| crystal | method | remark | result |
|---|---|---|---|
| amorphous Si64Al23Mg13 oxide | ML-HSE | a learned potential made the glass | estimated electronic gap counting tail states 5.71 eV |
| 63.9SiO2·26.5Sc2O3·9.5Y2O3 glass | ML-HSE | a learned potential made the glass | estimated electronic gap counting tail states 5.61 eV |
| 48.3Al2O3·30.5SiO2·14.4La2O3·6.8Ta2O5 glass | ML-r²SCAN | a learned potential made the glass | estimated electronic gap counting tail states 4.19 eV |
| Si11As21S68 glass | ML-HSE | a learned potential made the glass | estimated Eg excluding tail states 3.08 eV |
| Ge33Si6Sb18Se43 glass | ML-HSE | a learned potential made the glass | estimated Eg excluding tail states 1.62 eV |
| Ga42Ge22As36 glass | ML-HSE | a learned potential made the glass | estimated Eg excluding tail states 1.86 eV |
| amorphous Mg40Si31Al20Ta9 oxide | ML-r²SCAN | a learned potential made the glass | estimated electronic gap counting tail states 4.20 eV |
| Si0.91Sc0.09O1.597N0.239 glass | ML-HSE | a learned potential made the glass | estimated electronic gap counting tail states 4.83 eV |
| amorphous Si57Sr28Y15 oxynitride with 33% N | ML-r²SCAN | a learned potential made the glass | estimated electronic gap counting tail states 3.34 eV |
| Ge0.78Al0.22O1.544N0.231 glass | ML-r²SCAN | a learned potential made the glass | estimated electronic gap counting tail states 3.04 eV |
| amorphous Ga16Si3Te81 | ML-HSE | a learned potential made the glass | estimated Eg excluding tail states 1.26 eV |
| 31.7La2O3·56.3SiO2·9.2Y2O3·2.8TiO2 glass | ML-r²SCAN | a learned potential made the glass | estimated electronic gap counting tail states 4.27 eV |
| Ge42As15Sb10S33 glass | ML-r2SCAN+D3 | a learned potential made the glass | estimated Eg excluding tail states 1.30 eV |
| Si20Te13S67 glass | ML-HSE | a learned potential made the glass | estimated Eg excluding tail states 2.59 eV |
| Si0.63Sc0.27Ti0.1O1.676N0.126 glass | ML-r²SCAN | a learned potential made the glass | estimated electronic gap counting tail states 2.93 eV |
| amorphous S79Ta21 oxynitride with 12% N | ML-r²SCAN | a learned potential made the glass | estimated electronic gap counting tail states 2.75 eV |
| 67.5SiO2·16.6Sc2O3·15.9Ta2O5 glass | ML-r²SCAN | a learned potential made the glass | estimated electronic gap counting tail states 4.02 eV |
| Ga7Sb29Te8S56 glass | ML-r2SCAN+D3 | a learned potential made the glass | estimated Eg excluding tail states 1.47 eV |
| 81MgO·11.9Al2O3·7.1Nb2O5 glass | ML-r²SCAN | a learned potential made the glass | estimated electronic gap counting tail states 3.53 eV |
| As11S89 glass | ML-HSE | a learned potential made the glass | estimated Eg excluding tail states 3.12 eV |
| amorphous Si82La18 oxynitride with 18% N | ML-r²SCAN | a learned potential made the glass | estimated electronic gap counting tail states 3.58 eV |
| Si0.67Ti0.21Sc0.12O0.99N0.633 glass | ML-HSE | a learned potential made the glass | estimated electronic gap counting tail states 3.13 eV |
| Si0.53La0.47O1.284N0.321 glass | ML-r²SCAN | a learned potential made the glass | estimated electronic gap counting tail states 3.48 eV |
| amorphous As13Se87 | ML-HSE | a learned potential made the glass | estimated Eg excluding tail states 2.17 eV |